These calculated values have been blurred a little, so none is exact

formula  case  theory  remark  association energy (positive means attraction) for Si_Hf²⁻ + Ta_Hf⁰ → (Si_Hf–Ta_Hf)²⁻ [eV]
monoclinic HfO₂  Si–Ta complex (Si_Hf–Ta_Hf)  approximate HSE06  some electrons of Si_Hf–Ta_Hf(-2) may be the host's own; some electrons of Si_Hf(-2) may be the host's own  0.15